| Compound | Symmetry | Functional | Remark | Highest zone-center phonon [cm⁻¹] |
|---|---|---|---|---|
| BiAgSe | P213, #198 | ML-DFT-r2SCAN | without LO-TO splitting | 153 |
| Mg7Al7In2Se8 | P21/m, #11 | ML-r²SCAN+rVV10 | without LO-TO splitting | 388 |
| Zr4C3N | Pm-3m, #221 | ML-r²SCAN+U | without LO-TO splitting | 585 |
| SnTe2F12 | Pnnm, #58 | ML-DFT-r2SCAN | without LO-TO splitting | 678 |
| LaScTi2O7 | P21, #4 | ML-DFT-r2SCAN | without LO-TO splitting | 816 |
| CsRbAl6O4N4 | C222 | ML-r²SCAN+rVV10 | without LO-TO splitting | 922 |
| Rb2HgO2 | P4/nnc, #126 | ML-DFT-r2SCAN | without LO-TO splitting | 618 |
| Mn2IF3 | C2221, #20 | ML-DFT-r2SCAN | without LO-TO splitting | 399 |
| Zr7TiNb8Te24N8 | P1, #1 | ML-DFT-HSE06 | without LO-TO splitting | 774 |
| ZnSrGe2N4 | I-4, #82 | ML-DFT-r2SCAN | without LO-TO splitting | 786 |
| Li4H8Cl2GeOs2 | C2/c | ML-r²SCAN+rVV10 | without LO-TO splitting | 2265 |
| Fe4Cu10P2O25 | C2 | ML-r²SCAN+U | without LO-TO splitting | 936 |